Neural-network predictions

Compound	Symmetry	Method	Zero point energy [meV/atom]
AgCd2AlTe2S2	P21	ML-r2SCAN+rVV10	29.6